{"formula": "Ba2MgRh4Si3", "sg": "P-4m2", "xc": "ML-r2SCAN", "resistivity × MFP along the best axis [×10⁻¹⁶ Ω m²]": 16.8}
{"formula": "YCu2Te3", "sg": "C2/m, no. 12", "xc": "ML-r2SCAN", "resistivity × MFP along the best axis [×10⁻¹⁶ Ω m²]": 21.8}
{"formula": "La4NSeCl2", "sg": "P2/m, no. 10", "xc": "ML-r2SCAN", "resistivity × MFP along the best axis [×10⁻¹⁶ Ω m²]": 21.2}
{"formula": "Ga9Co20Bi3Mo8", "sg": "R-3, no. 148", "xc": "ML-r2SCAN", "resistivity × MFP along the best axis [×10⁻¹⁶ Ω m²]": 24.6}